Estimates for ideal, clean interfaces

ML-r²SCAN+rVV10 predicts that SrSn (001)/Dy (0001) has an interfacial work of separation of 1.48 J/m^2.
ML-r²SCAN+rVV10 gives Bi (0001)/KMgH3 (110) (remark: this method failed a lab check: work of separation) an interfacial work of separation of 0.28 J/m^2.